orthorhombic AlMgGd₂CaSi₃O₁₁N (space group F222) was studied in ML-r²SCAN, where its hole effective mass mh* equals 7 m₀. Within ML-r²SCAN, hexagonal GaCr₈Ge₃C₄ (space group P6₃/mmc) is found to have a shear modulus of 89 GPa. Cr incorporated on the Sn sublattice in trigonal SnSe₂ (space group P3̄m1) was studied in ML-HSE06 (remark: further charges may be stable), where its (0/-1) thermodynamic transition level above the valence band edge equals 0.7 eV. Within ML-HSE06, F incorporated on the S sublattice in monoclinic Ge₂SeS (space group P2₁/m) (remark: further charges may be stable) is found to have a (+1/0) thermodynamic transition level above the valence band edge of 1.1 eV. Within ML-r²SCAN, non-crystalline NiZrP (atomic ratio Ni:Zr:P = 80:8:12) (remark: a learned potential made the glass) is found to have an energy of formation of -0.3 eV per atom. Within ML-r2SCAN+U, tetragonal WMn₂O₆ (001) (space group P4₂/mnm) is found to have a surface energy of 1.0 J/m^2. cubic BeMg₃S₄ (space group P4̄3m) was studied in ML-r²SCAN, where its ε_elec from r2SCAN equals 4.0. orthorhombic NbCsTeO₆ (space group Ima2) was studied in ML-r²SCAN, where its hole effective mass mh* equals 2.9 m₀. an In₀.₃₇₅Ga₀.₆₂₅As₀.₈₁₂₅Sb₀.₁₈₇₅/Al₀.₈₇₅Ga₀.₁₂₅As heterostructure, strained to GaAs (001) was studied in ML-HSE06 with spin–orbit coupling (remark: this method failed a lab check), where its barrier height for holes going from In₀.₃₇₅Ga₀.₆₂₅As₀.₈₁₂₅Sb₀.₁₈₇₅ to Al₀.₈₇₅Ga₀.₁₂₅As equals 1.0 eV. Within ML-HSE06, the (311) surface of V2SiO4 (space group Fddd) (from the bulk band edges) is found to have an IP of 4.6 eV. Within ML-r2SCAN with HSE06 band edges, Nd incorporated on the Sn sublattice in orthorhombic Sn₂MgO₃ (space group Pnma) (in the growth that favours it most) (remark: further charges may be stable) is found to have a formation energy (EF = Eg/2) of 1.6 eV. Within ML-HSE06, LiSnB4C2 (space group Cm) is found to have a predicted energy band gap of 0.3 eV. orthorhombic TaSc₂P₃ (010) (space group Pnma) was studied in ML-r²SCAN, where its surface energy equals 0.9 J/m^2. rhombohedral AlC₄ (space group R3̄m) was studied in ML-r2SCAN+rVV10, where its predicted energy band gap equals 0.0 eV. amorphous Zr43Fe26N31 was studied in ML-r²SCAN (remark: a learned potential made the glass; the modulus is about 15% above a fully relaxed glass's), where its Young's modulus equals 150 GPa. Within ML-r2SCAN+rVV10 with HSE06 band edges, a Na-on-Cr antisite defect in rhombohedral NpCr₃Na₄S₈ (space group R3̄m) (remark: further charges may be stable) is found to have a (0/-1) thermodynamic transition level above the valence band edge of 0.4 eV.